ML-HSE06 + SOC predicts that the interface of In0.3125Ga0.6875As0.375P0.625 with Si0.96875Ge0.03125 grown on Si0.8125Ge0.1875(001) (remark: this method failed a lab check) has a conduction-band offset (Si0.96875Ge0.03125 minus In0.3125Ga0.6875As0.375P0.625) of -0.43 eV.
ML-HSE06 + SOC predicts that the interface of ZnS0.0625Te0.9375 with AlAs0.125Sb0.875 grown on GaSb(001) (remark: this method failed a lab check) has a conduction-band offset (AlAs0.125Sb0.875 minus ZnS0.0625Te0.9375) of 0.00 eV.
ML-HSE06 + SOC gives the interface of GaAs with GaP0.625Sb0.375 grown on InP(001) (remark: this method failed a lab check) a conduction-band offset (GaP0.625Sb0.375 minus GaAs) of 0.39 eV.
ML-HSE06 + SOC gives the interface of GaAs0.5P0.5 with In0.125Al0.875As0.375P0.625 grown on Ge(110) (remark: this method failed a lab check) a conduction-band offset (In0.125Al0.875As0.375P0.625 minus GaAs0.5P0.5) of -0.17 eV.
ML-HSE06 + SOC predicts that the interface of InAs0.375P0.625 with In0.3125Al0.6875As grown on InP(110) (remark: this method failed a lab check) has a conduction-band offset (In0.3125Al0.6875As minus InAs0.375P0.625) of 0.56 eV.
ML-HSE06 + SOC predicts that the interface of Si0.125Ge0.875 with Si0.71875Ge0.28125 grown on Si0.5Ge0.5(001) (remark: this method failed a lab check) has a conduction-band offset (Si0.71875Ge0.28125 minus Si0.125Ge0.875) of -0.41 eV.
ML-HSE06 + SOC gives the interface of In0.5Ga0.5As with In0.3125Al0.25Ga0.4375As0.75Sb0.25 grown on In0.1875Al0.8125P(001) (remark: this method failed a lab check) a conduction-band offset (In0.3125Al0.25Ga0.4375As0.75Sb0.25 minus In0.5Ga0.5As) of 0.29 eV.
ML-HSE06 + SOC predicts that the interface of In0.375Ga0.625As with In0.5Al0.5P grown on Zn0.875Mg0.125S(110) (remark: this method failed a lab check) has a conduction-band offset (In0.5Al0.5P minus In0.375Ga0.625As) of 0.11 eV.
ML-HSE06 + SOC gives the interface of Hg0.5Zn0.3125Mg0.1875Te with CdSe0.375Te0.625 grown on CdTe(001) (remark: this method failed a lab check) a conduction-band offset (CdSe0.375Te0.625 minus Hg0.5Zn0.3125Mg0.1875Te) of 0.04 eV.
ML-HSE06 + SOC gives the interface of AlSb with Al0.4375Ga0.5625Sb grown on In0.5Al0.5As(001) (remark: this method failed a lab check) a conduction-band offset (Al0.4375Ga0.5625Sb minus AlSb) of 0.09 eV.
ML-HSE06 + SOC predicts that the interface of In0.25Al0.75As with In0.375Al0.5625Ga0.0625As grown on InP(001) (remark: this method failed a lab check) has a conduction-band offset (In0.375Al0.5625Ga0.0625As minus In0.25Al0.75As) of -0.21 eV.
ML-HSE06 + SOC predicts that AlAs/ZnS0.3125Te0.6875 on InP(001) (remark: this method failed a lab check) has a conduction-band offset (ZnS0.3125Te0.6875 minus AlAs) of 0.18 eV.
ML-HSE06 + SOC gives the interface of In0.5Ga0.5As0.4375Sb0.5625 with InAs grown on InAs(001) (remark: this method failed a lab check) a conduction-band offset (InAs minus In0.5Ga0.5As0.4375Sb0.5625) of -0.42 eV.
ML-HSE06 + SOC gives the interface of In0.5625Ga0.4375As with In0.3125Al0.6875As0.9375P0.0625 grown on GaAs(001) (remark: this method failed a lab check) a conduction-band offset (In0.3125Al0.6875As0.9375P0.0625 minus In0.5625Ga0.4375As) of 0.64 eV.
ML-HSE06 + SOC gives In0.5Al0.5P/Si0.375Ge0.625 on AlAs(001) (remark: this method failed a lab check) a conduction-band offset (Si0.375Ge0.625 minus In0.5Al0.5P) of -0.20 eV.
ML-HSE06 + SOC gives the interface of Al0.3125Ga0.6875As with Zn0.75Mg0.25Se grown on InP(110) (remark: this method failed a lab check) a conduction-band offset (Zn0.75Mg0.25Se minus Al0.3125Ga0.6875As) of 0.13 eV.
ML-HSE06 + SOC gives the interface of In0.3125Ga0.6875As with ZnS0.375Te0.625 grown on GaAs(001) (remark: this method failed a lab check) a conduction-band offset (ZnS0.375Te0.625 minus In0.3125Ga0.6875As) of 0.74 eV.
ML-HSE06 + SOC predicts that the interface of In0.0625Ga0.9375As0.5625Sb0.4375 with In0.875Ga0.125As grown on InP(001) (remark: this method failed a lab check) has a conduction-band offset (In0.875Ga0.125As minus In0.0625Ga0.9375As0.5625Sb0.4375) of -0.54 eV.
ML-HSE06 + SOC gives the interface of AlP0.875Sb0.125 with In0.0625Ga0.9375P grown on Al0.5625Ga0.4375P(001) (remark: this method failed a lab check) a conduction-band offset (In0.0625Ga0.9375P minus AlP0.875Sb0.125) of 0.63 eV.
ML-HSE06 + SOC gives the interface of AlSb with In0.25Ga0.75P grown on GaAs(001) (remark: this method failed a lab check) a conduction-band offset (In0.25Ga0.75P minus AlSb) of 0.29 eV.
ML-HSE06 + SOC gives the interface of Al0.875Ga0.125As0.5Sb0.5 with In0.4375Al0.5625As0.375P0.625 grown on InP(001) (remark: this method failed a lab check) a conduction-band offset (In0.4375Al0.5625As0.375P0.625 minus Al0.875Ga0.125As0.5Sb0.5) of -0.25 eV.
ML-HSE06 + SOC predicts that the interface of GaAs0.375Sb0.625 with In0.0625Ga0.9375As0.6875Sb0.3125 grown on GaAs0.375Sb0.625(110) (remark: this method failed a lab check) has a conduction-band offset (In0.0625Ga0.9375As0.6875Sb0.3125 minus GaAs0.375Sb0.625) of -0.34 eV.
ML-HSE06 + SOC gives In0.1875Ga0.8125As0.25Sb0.75/In0.9375Al0.0625As0.4375Sb0.5625 on InSb(110) (remark: this method failed a lab check) a conduction-band offset (In0.9375Al0.0625As0.4375Sb0.5625 minus In0.1875Ga0.8125As0.25Sb0.75) of 0.10 eV.
ML-HSE06 + SOC predicts that Cd0.0625Mg0.9375Se0.75Te0.25/Zn0.375Mg0.625Se0.375Te0.625 on Hg0.6875Mg0.3125Se(001) (remark: this method failed a lab check) has a conduction-band offset (Zn0.375Mg0.625Se0.375Te0.625 minus Cd0.0625Mg0.9375Se0.75Te0.25) of 0.12 eV.
ML-HSE06 + SOC gives the interface of GaP0.25Sb0.75 with In0.125Al0.6875Ga0.1875As0.6875Sb0.3125 grown on GaAs(001) (remark: this method failed a lab check) a conduction-band offset (In0.125Al0.6875Ga0.1875As0.6875Sb0.3125 minus GaP0.25Sb0.75) of -0.07 eV.
ML-HSE06 + SOC gives Cd0.625Mg0.375S0.5625Te0.4375/Hg0.5625Zn0.4375Se0.6875Te0.3125 on InP(001) (remark: this method failed a lab check) a conduction-band offset (Hg0.5625Zn0.4375Se0.6875Te0.3125 minus Cd0.625Mg0.375S0.5625Te0.4375) of -0.91 eV.
ML-HSE06 + SOC gives the interface of In0.875Ga0.125As with In0.3125Ga0.6875As0.25Sb0.75 grown on In0.75Al0.25Sb(001) (remark: this method failed a lab check) a conduction-band offset (In0.3125Ga0.6875As0.25Sb0.75 minus In0.875Ga0.125As) of 0.43 eV.
ML-HSE06 + SOC predicts that GaAs0.5625P0.4375/Al0.25Ga0.75As0.8125Sb0.1875 on GaAs(001) (remark: this method failed a lab check) has a conduction-band offset (Al0.25Ga0.75As0.8125Sb0.1875 minus GaAs0.5625P0.4375) of -0.03 eV.
ML-HSE06 + SOC gives the interface of Al0.625Ga0.375As0.375P0.625 with In0.1875Al0.8125As grown on InAs(001) (remark: this method failed a lab check) a conduction-band offset (In0.1875Al0.8125As minus Al0.625Ga0.375As0.375P0.625) of 0.31 eV.
ML-HSE06 + SOC gives the interface of Si with Si0.625Ge0.34375Sn0.03125 grown on Si0.75Ge0.25(001) (remark: this method failed a lab check) a conduction-band offset (Si0.625Ge0.34375Sn0.03125 minus Si) of 0.27 eV.
ML-HSE06 + SOC predicts that the interface of In0.0625Ga0.9375As0.875Sb0.125 with AlAs0.375Sb0.625 grown on GaAs(001) (remark: this method failed a lab check) has a conduction-band offset (AlAs0.375Sb0.625 minus In0.0625Ga0.9375As0.875Sb0.125) of 0.10 eV.
ML-HSE06 + SOC predicts that AlSb/In0.1875Al0.8125As0.375Sb0.625 on GaSb(001) (remark: this method failed a lab check) has a conduction-band offset (In0.1875Al0.8125As0.375Sb0.625 minus AlSb) of -0.13 eV.